Estimates for ideal, clean interfaces

{"formula": "hexagonal Ru(0001) on NaCl-type InTe(100)", "xc": "estimated r2SCAN+rVV10", "work of separation (WoS) [J m⁻²]": 2.18}